Calculated results with some random noise added

## cubic BN, V_N vacancy paired with interstitial H
approximate HSE06 results
remark: the atom fills the vacancy; v_N–H_i can rearrange into a lower defect; v_N can rearrange into a lower defect
binding energy (positive if they attract) (v_N(+1) + H_i(+1) → v_N–H_i(+2)): 3.64 eV